Approximate values: calculated results with some random noise added.

For the Na<sub>i</sub>–B<sub>Si</sub> complex in diamond cubic silicon, the approximate hybrid DFT (HSE06) binding energy (neutral defects, energy cost of separating the pair) is about 0.94 eV.
Next is Te incorporated on As or P sites at the In<sub>0.5</sub>Ga<sub>0.5</sub>P/GaAs(001) heterojunction interface (1.56×10¹⁴ per cm²), where approximate DFT (r2SCAN) puts the solute energy within In<sub>0.5</sub>Ga<sub>0.5</sub>P referenced to that within GaAs at about 0.01 eV.
We report the approximate DFT (r2SCAN) segregation energy at the most favorable site for C solute in Ni at 650 K as -0.96 eV.
The short answer is that the approximate r2SCAN (VASP, relaxed) segregation energy E<sub>seg</sub> from the bulk for B for Si in plane 2 (site 1, with 4 Si as neighbours) at a contact of amorphous Ti0.50Si0.50 on Si, sample 14 is about -0.57 eV.
Q: What is the approximate HSE06 + SOC valence band discontinuity ΔE<sub>v</sub> (positive if higher in Zn<sub>0.1875</sub>Mg<sub>0.8125</sub>Se) for the junction between ZnMgSe (18.75% Zn) and ZnSeTe (31.25% Te), pseudomorphic on InP(001)? A: -1.30 eV.
Evaluating the valence band discontinuity ΔE<sub>v</sub> (positive if higher in GaAs<sub>0.875</sub>P<sub>0.125</sub>) for the junction between GaAsP (12.5% P) and AlGaAs (31.25% Al), pseudomorphic on GaAs(110) with approximate HSE06 + SOC gives about -0.1 eV.
Using approximate hybrid DFT (HSE06), we find that the binding energy (neutral defects, energy cost of separating the pair) for the H<sub>i</sub>–Y<sub>Al</sub> complex in sapphire (alumina) is 0.1 eV.
For In for Si in plane 3 (site 4, with 4 Si as neighbours) at a contact of amorphous Ti0.33Si0.67 on Si, sample 3, we find the approximate r2SCAN (VASP, relaxed) change in electron Schottky barrier height to be about 0.7 eV.
For reference, the approximate hybrid DFT (HSE06) transfer energy from bulk Si to bulk Ge for Ge on (110) Si with B substitution for either Ge or Si at the interface (1.59×10¹⁴ per cm²) is about -0.7 eV.
The approximate hybrid DFT (HSE06) value of the binding energy (Fermi energy at the conduction band edge, energy cost of separating the pair) for the Y<sub>Zr</sub>–Ti<sub>Hf</sub> complex in ordered Hf<sub>0.5</sub>Zr<sub>0.5</sub>O<sub>2</sub> (Pc, an ordered alloy) is about -0.2 eV.
